A fitted model's guesses for materials that may not exist:

We ran ML-DFT (r2SCAN) on the (10-11) surface of CaCu2 (space group P6/mmm) and found that its surface energy is 0.93 J/m².
We ran ML-r2SCAN+rVV10 on BeS (space group F-43m) and found that its mean lattice thermal conductivity with one isotope of each element at 300 K by the Boltzmann equation in r2SCAN is 181 W/(m K).
We ran ML-r2SCAN with HSE06 band edges on Cl on O's site in YTaO4 (space group I41/a) (in the growth that favours it most) (remark: further charges may be stable) and found that its formation energy with Fermi level in mid gap is 1.31 eV.
We ran ML-r2SCAN, quasi-harmonic to first order on Sb3Ni2C4 (space group Cmcm) and found that its mean linear thermal expansion at 300 K by r2SCAN is 8.7 10⁻⁶/K.
When Be2SnSiN4 (space group Pmn21) is calculated with ML-DFT (r2SCAN), the static dielectric constant is 10.4.
When Rh(001) on Ti2N(111) (anti-rutile structure) is calculated with ML-r2SCAN+rVV10 (remark: this method failed a lab check), the work of separation is 4.67 J/m².
We ran ML-r2SCAN+rVV10 with HSE06 band edges on 1L GaSe in contact with Pd(111) (remark: this method failed a lab check) and found that its electron barrier is 1.23 eV.
When I41/amd Sn(110) on Cmc21 Mg2PN3(100) is calculated with ML-r2SCAN+rVV10 with HSE06 band edges (remark: this method failed a lab check), the electron barrier is 3.50 eV.
When two-layer LuSI is calculated with ML-r2SCAN+rVV10 (remark: this method failed a lab check), the work of separation is 0.221 J/m².
When aluminum diffusing interstitially in Cu<sub>3</sub>ScAl<sub>2</sub>O<sub>6</sub> (space group P6<sub>3</sub>/mcm) (ion charge: 1, path: the easiest) is calculated with ML-r2SCAN on a learned potential's paths, the migration barrier is 1.45 eV.
When the MgSbTe<sub>2</sub>I (10-10) surface (space group P321) is calculated with ML-r2SCAN+rVV10, the surface energy is 0.32 J/m².
When Li<sub>7</sub>PuO<sub>6</sub> (space group R3) is calculated with ML-hybrid DFT (HSE06), the electronic permittivity is 3.33.